Estimated by a model fitted to DFT

Q: What does surrogate r2SCAN+rVV10 give for P6/mmm MgB2(10-10) on P63/mmc Nb2AlC(0001)?
A: The work of separation is 5.47 J/m².

Task: estimate the surrogate r2SCAN+rVV10 result for a cubic LiBr(100)/pyrite-type PtAs$_{2}$(100) stack.
Answer: work of separation 0.26 J/m²